# Output of a DFT surrogate for possibly hypothetical materials

Nb4Mn3Fe (space group P4332) was studied in ML-DFT-r2SCAN, where its ħω_p equals 2.43 eV.

Within ML-DFT-r2SCAN, orthorhombic Sn2FeZr (space group #63) is found to have a ħω_p of 2.36 eV.

monoclinic AlSr2SbAs (space group #11) was studied in ML-r2SCAN+rVV10, where its ħω_p equals 2.41 eV.

orthorhombic GaInPd2 (space group #74) was studied in ML-DFT-r2SCAN, where its ħω_p equals 5.97 eV.

Within ML-DFT-r2SCAN, rhombohedral NbZr2Mg9Hf6 (space group #166) is found to have a ħω_p of 2.54 eV.

Within ML-DFT-r2SCAN, tetragonal AlLaSi (space group #109) is found to have a ħω_p of 1.36 eV.

Within ML-DFT-r2SCAN, hexagonal Fe6Ga4GeB8 (space group #187) is found to have a ħω_p of 2.15 eV.

orthorhombic Ga3Zn4Dy2Ge (space group #38) was studied in ML-DFT-r2SCAN, where its ħω_p equals 4.14 eV.